compound; space group; theory; bulk over shear modulus
MgMnTi(PO4)3; No. 9; ML-r²SCAN+U; 2.76
Ra8Sb5Te; I-4; ML-r²SCAN+rVV10; 1.91
SiYTe; No. 198; ML-DFT-r2SCAN; 1.93
MgNb4Ni16Au3; No. 107; ML-DFT-r2SCAN; 2.51
Zr3VPt2Zn2In; Amm2; ML-DFT-r2SCAN; 2.41
La6Sc6Te4PdPtSe6; I4mm; ML-r²SCAN+rVV10; 2.09
VNb14Au; No. 123; ML-DFT-r2SCAN; 3.54
NbCuB; I4/mmm; ML-DFT-r2SCAN; 1.62
Mn5P8; No. 12; ML-DFT-r2SCAN; 1.092
Ca5Ge9Pd2; No. 191; ML-DFT-r2SCAN; 1.76
C3H5V2NaO4Hf; P21/c; ML-r²SCAN+rVV10; 1.84
CaHfSc3Ti3Au5; P-62m; ML-DFT-r2SCAN; 2.68
Y2Cu4ZnGe3; No. 115; ML-DFT-r2SCAN; 2.02
Sc2V7; C2/m; ML-DFT-r2SCAN; 3.20
RuRhZnGe; No. 216; ML-DFT-r2SCAN; 2.32
ordered Hf3Sn2Te3.2S4.8; No. 12; ML-DFT-r2SCAN; 1.47
LuAgTe2; No. 19; ML-DFT-r2SCAN; 2.20
TiPdRhNi; No. 119; ML-DFT-r2SCAN; 2.34
TiRh2Cu; No. 131; ML-DFT-r2SCAN; 2.43
Ni3NbMn8; No. 156; ML-DFT-r2SCAN; 1.28
Y4Co3Ga16; No. 123; ML-DFT-r2SCAN; 1.44
BRuSeBr3; No. 14; ML-r²SCAN+rVV10; 1.83
Zn3Sb4O6F6; No. 217; ML-DFT-r2SCAN; 2.66
V2GaNi15IrRh; I-4m2; ML-DFT-r2SCAN; 2.28